Task: estimate the ML-r²SCAN result for Co₅ZnP in P4/mmm, No. 123.
Answer: plasma frequency 4.16 eV

Task: estimate the ML-r²SCAN result for MgAg₆Al in P4/mmm, No. 123.
Answer: plasma frequency 7.76 eV